Properties predicted by machine learning for known or invented materials (not calculations)

Compound & Symmetry & Theory & Electronic contribution to the polarizability [Å³ per formula unit] \\
\hline
NiRe3Sb6O24 & #1 & ML-HSE06 & 50.1 \\
Zn2ScMgSe2O10 & #14 & ML-HSE06 & 21.1 \\
GaVMn2K2O12 & #15 & ML-HSE06 & 28.8 \\
Al3V2O10H2 & #14 & ML-HSE06 & 17.8 \\
Pd8Ni8TlFr7F40 & #74 & ML-HSE06 & 64.7 \\
HgCsCl3 & #152 & ML-r²SCAN and r²SCAN+rVV10 & 16.8 \\
Al2Ba5B3As5O25 & #2 & ML-HSE06 & 46.3 \\
HoMoO4F & P21/c & ML-HSE06 & 10.2 \\